Predictions of a model fitted to DFT for known or invented materials (not simulated directly).

La impurity in Ta at T = 550 K by ML-DFT-r2SCAN => GB segregation free energy -1.35 eV
ZnCaO2 in Pnma, (101) face by ML-r2SCAN+rVV10 => E_vac − E_VBM 4.58 eV
Nb3Ir on AlGaN2(0001) by ML-r2SCAN with HSE06 band edges (remark: this method failed a lab check) => barrier height Φ_Bn 1.17 eV
AlGaAs2(001) covered by BeAu by ML-r2SCAN with HSE06 band edges (remark: this method failed a lab check) => barrier height Φ_Bn 1.08 eV
amorphous germanium-antimony-tellurium-sulfur (13 at.% Ge, 8 at.% Sb, 11 at.% Te and 68 at.% S) by ML-r2SCAN+rVV10 (remark: a learned potential made the glass) => per-atom formation energy -0.09 eV per atom
CrAl2InS6 in C2/c by ML-QSGW => estimated band gap E_g 3.08 eV
TiAl(101) on Nb2O5(100) (B-type pentoxide structure) by ML-r2SCAN+rVV10 with HSE06 band edges => barrier height Φ_Bn 0.33 eV
wolframite-structured InTaO4(010)–Sb(0001) interface by ML-r2SCAN+rVV10 with HSE06 band edges => barrier height Φ_Bn 2.26 eV
Ga2ScS4 in P4/nnc, vacancy on the S sublattice (VS), in the growth that favours it most by ML-r2SCAN with HSE06 band edges (remark: further charges may be stable) => defect formation energy at mid-gap 1.68 eV
AlSb–In0.1875Al0.5625Ga0.25Sb heterointerface grown on GaSb(001) by ML-HSE06 with spin–orbit coupling (remark: this method failed a lab check) => conduction band offset (In0.1875Al0.5625Ga0.25Sb relative to AlSb) -0.01 eV
Hf3In2Ga in P4/mmm by ML-DFT-r2SCAN => modulus of elasticity in shear 62 GPa
a-Sn-In-Si-O (cation ratio Sn:In:Si = 70:23:7) by ML-r2SCAN+rVV10 (remark: a learned potential made the glass) => gravimetric density 6.37 g cm⁻³
fluorite-structured SrF2(111)–Re(0001) interface by ML-r2SCAN+rVV10 with HSE06 band edges => barrier height Φ_Bn 3.38 eV
AlAgO2 in R-3m, N at the O position (NO) by an ML model of the study of a defect (r2SCAN, against HSE06's band edges) (remark: further charges may be stable) => formation energy of the defect with the Fermi level at mid-gap, under growth conditions that favour it 5.09 eV
a-Ga-Hf-O (cation ratio Ga:Hf = 53:47) by ML-DFT-r2SCAN (remark: a learned potential made the glass) => static dielectric constant 14.9
ordered Ba0.5Sr0.5P2Se4 in Cccm by ML-DFT-r2SCAN => hole effective mass 1.21 m₀